Estimates for ideal, clean interfaces

[estimated r2SCAN+rVV10] cubic Nb₃Sn(110)/cubic TbHg(100) stack: work of separation (WoS) = 3.3 J/m2
[estimated r2SCAN+rVV10] C40 TaGe₂(101̄0)/tetragonal CoPt(001) stack: work of separation (WoS) = 4.32 J/m2
[estimated r2SCAN+rVV10] tetragonal Sr₄P₂O(001)/α-AlAsO₄(101̄2) stack: work of separation (WoS) = 2.63 J/m2
[estimated r2SCAN+rVV10] cubic Ba₃SnO(100)/antifluorite Rh₂P(110) stack: work of separation (WoS) = 1.99 J/m2
[estimated r2SCAN+rVV10] cubic ScPt₃(111)/CsCl-type YbPd(111) stack: work of separation (WoS) = 3 J/m2
[estimated r2SCAN+rVV10] cubic HfRu(111)/pyrite-type PdSb₂(111) stack: work of separation (WoS) = 3.88 J/m2
[estimated r2SCAN+rVV10] Cu(001)/PtCoO₂(112̄0) (delafossite type) interface (remark: this method has passed no lab check, and failed one on pairs that react): interfacial cleavage energy = 2.34 J/m2
[estimated r2SCAN+rVV10] Fd-3m ScNi2(100) on Fd-3m SrPd2(100): work of separation (WoS) = 2.86 J/m2
[estimated r2SCAN+rVV10] Pm-3m LaPd3(110) on P3121 BaZnO2(01-12) (remark: this method failed a lab check: work of separation): work of separation (WoS) = 1.75 J/m2
[estimated r2SCAN+rVV10] pyrite-type CuS₂(110)/tetragonal BaTiO₃(110) stack (remark: this method failed a lab check: work of separation): work of separation (WoS) = 1.04 J/m2
[estimated r2SCAN+rVV10] cubic K₂PtCl₆(100)/NaCl-type HoN(100) stack: work of separation (WoS) = 0.39 J/m2
[estimated r2SCAN+rVV10] Fm-3m ThN(111) on Pm-3n Nb3Sn(111): work of separation (WoS) = 3.01 J/m2
[estimated r2SCAN+rVV10] CsCl-type TbZn(100)/cubic BP(110) stack (remark: this method failed a lab check: work of separation): work of separation (WoS) = 2.99 J/m2
[estimated r2SCAN+rVV10] orthorhombic Co₂Si(001)/trigonal MgCl₂(0001) stack (remark: this method failed a lab check: work of separation): work of separation (WoS) = 0.28 J/m2
[estimated r2SCAN+rVV10] rhombohedral Pt₃Te₄(0001)/monoclinic Ir₄Si₅(100) stack: work of separation (WoS) = 1 J/m2
[estimated r2SCAN+rVV10] CsCl-type TbZn(100)/cubic KMgF₃(100) stack (remark: this method failed a lab check: work of separation): work of separation (WoS) = 0.9 J/m2